ML-r2SCAN meta-GGA predicts that Cu on amorphous SiO2 (remark: a learned potential made the glass) has an unrelaxed W_sep of 0.46 J m-2. ML-r2SCAN meta-GGA gives the Ca_Ba + Ba_Ca antisite pair in barium calcium osmium oxide Ba3CaOsO6 (R-3c) (charge: 0) an E_f (close antisite pair) of 1.19 eV. ML-r2SCAN with HSE06 band edges gives CoGa3 on Ge(110) (remark: this method failed a lab check) an n-type Schottky barrier height of 0.59 eV. ML-HSE06 hybrid DFT predicts that C incorporated on the O sublattice (CO) in yttrium oxide Y2O3 (Pnma) (remark: further charges may be stable) has an E(0/+) - E_VBM of 2.87 eV. ML-r2SCAN+rVV10 with HSE06 band edges gives cubic HfO2 (110) on top of hexagonal BaAgSb (10-10) a valence-band offset (HfO2 minus BaAgSb) of -4.02 eV. ML-r2SCAN+rVV10 gives amorphous In13Te43Se44 (remark: a learned potential made the glass) a mass density of 5.40 g cm⁻³. ML-r2SCAN+rVV10 predicts that the As1 Ni1 O4 Tl1(11-1) surface (C2/c) has a surface energy γ of 0.51 J m-2. ML-HSE06 hybrid DFT predicts that B1 Cd1 Cs1 Te3 (Cmcm) has an estimated energy band gap of 1.97 eV.